# Approximate values from a learned model (not simulated directly)

When rhombohedral Mg16SiC8 [R-3c, rhombohedral] is calculated with ML-DFT (r2SCAN), the mean linear CTE at 300 K is 11.4 ppm/°C.
When TiNb3La8 [Cm] is calculated with ML-r2SCAN, quasi-harmonic to first order, the mean linear thermal expansion coefficient at 300 K from r2SCAN is 9.5 ppm/°C.
We ran ML-r2SCAN, quasi-harmonic to first order on rhombohedral strontium tin nitride Sr3SnN3 [R-3, rhombohedral] and found that its mean linear thermal expansion coefficient at 300 K from r2SCAN is 11.0 ppm/°C.
When triclinic lead scandium aluminum sulfide PbScAlS4 [P-1, triclinic] is calculated with ML-r2SCAN+rVV10, quasi-harmonic to first order, the mean linear thermal expansion coefficient at 300 K from r2SCAN is 12.3 ppm/°C.
When monoclinic AuSbO4 [C2/c, monoclinic] is calculated with ML-DFT (r2SCAN), the mean linear CTE at 300 K is 8.1 ppm/°C.
When K5Nd4Si4O16F [I-4] is calculated with ML-r2SCAN, quasi-harmonic to first order, the mean linear thermal expansion coefficient at 300 K from r2SCAN is 10.5 ppm/°C.
When trigonal sodium copper fluoride Na3Cu2F4 [P3, trigonal] is calculated with ML-r2SCAN, quasi-harmonic to first order, the mean linear thermal expansion coefficient at 300 K from r2SCAN is 30.2 ppm/°C.
When Co4Ge [P3] is calculated with ML-DFT (r2SCAN), the mean linear CTE at 300 K is 13.3 ppm/°C.
We ran ML-r2SCAN, quasi-harmonic to first order on monoclinic palladium copper telluride Pd6CuTe [C2/m, monoclinic] and found that its mean linear thermal expansion coefficient at 300 K from r2SCAN is 14.5 ppm/°C.
When BaLaZn2Ge2 [P-3m1] is calculated with ML-DFT (r2SCAN), the mean linear CTE at 300 K is 14.0 ppm/°C.
We ran ML-r2SCAN, quasi-harmonic to first order on W2Ti2Al3 [P6/mmm] and found that its mean linear thermal expansion coefficient at 300 K from r2SCAN is 7.4 ppm/°C.
When tetragonal strontium cobalt silicide SrCo2Si2 [I4/mmm, tetragonal] is calculated with ML-DFT (r2SCAN), the mean linear CTE at 300 K is 10.3 ppm/°C.